Values estimated by a neural network for real and hypothetical materials (not calculations):

ScP2 (space group Cc) was studied in ML-DFT-r2SCAN, where its hole Frohlich coupling equals 0.3. Within ML-r2SCAN+rVV10 and r2SCAN, GdP2F11 (space group Ama2, orthorhombic) is found to have a hole Frohlich coupling of 15. Within ML-DFT-r2SCAN, CaGaON (space group Pmc21, orthorhombic) is found to have a hole Frohlich coupling of 2.7. Within ML-r2SCAN+rVV10 and r2SCAN, Ca3Mn2SnGeSe8 (space group C2/m, monoclinic) is found to have a hole Frohlich coupling of 1.7. Within ML-DFT-r2SCAN, AcAlF6 (space group R-3, rhombohedral) is found to have a hole Frohlich coupling of 16. BaGa2O4 (space group C2/m, monoclinic) was studied in ML-r2SCAN+rVV10 and r2SCAN, where its hole Frohlich coupling equals 7. Within ML-r2SCAN+rVV10 and r2SCAN, ScTlSeS (space group P-6m2, hexagonal) is found to have a hole Frohlich coupling of 1.1. Within ML-DFT-r2SCAN, CaAl4O7 (space group C2/c) is found to have a hole Frohlich coupling of 7.